formula; symmetry; method; predicted band gap [eV]
C₈H₁₄Cl₄OS; P1̄; ML-HSE06; 4.77
Ag₃In₂CsF₁₂; P1̄; ML-HSE06; 1.08
RuK₂ONBr₅; Pnma; ML-HSE06; 2.99
C₈H₇Br₂NO; P2₁/c; ML-HSE06; 3.99
Ca2H2O; P-3m1; ML-HSE06; 3.53
Hf₅Mg₂O₁₂; P1; ML-DD-RSH-CAM with spin-orbit coupling; 7.50
Sn₂VMn₂Sc₂Sr; Cmcm; ML-HSE06; 0.00
C₁₄H₂₀Br₃ClN₂; C2; ML-HSE06; 4.03
cesium metatitanate; Cmcm; ML-HSE06; 5.15
CuKTe; P6₃/mmc; ML-HSE06; 1.70
TlKCl₄; C2/m; ML-HSE06; 3.41
Ga₄Al₂Se₂S₁₁; C2/c; ML-HSE06; 2.48
La₃PoSe₂; Immm; ML-HSE06; 0.00
Ir(HF2)3; Im-3; ML-GW (G₀W₀@r²SCAN); 6.56
CrCu₂O₅; P2/c; ML-HSE06; 2.22
Hg₁₃CdTe₁₄; P3; ML-DD-r²SCANH with spin-orbit coupling; 0.33